Machine-learning estimates, not calculations

zircon-type ZrSiO4, Al on the Si sublattice and a single Fe interstitial on neighbouring sites by ML-HSE06 → charge-conserving binding energy for Al_Si(-1) + Fe_i(0) → Al_Si–Fe_i(-1) 0.22 eV
zinc-blende ZnSe, nearest-neighbour pair of Si at a site normally held by Zn and W occupying one Zn site by surrogate HSE06 → binding energy (attraction positive) for Si_Zn(+2) + W_Zn(+1) → Si_Zn–W_Zn(+3) -0.48 eV
orthorhombic Si2N2O, first-neighbour pair formed by a single Na atom replacing Si and the S_O substitutional defect by ML-predicted HSE06 → binding energy of the 0 complex 3.15 eV
wurtzite ZnO, Ga on Zn's site next to Se on O's site by estimated HSE06 → E_B (neutral) -0.05 eV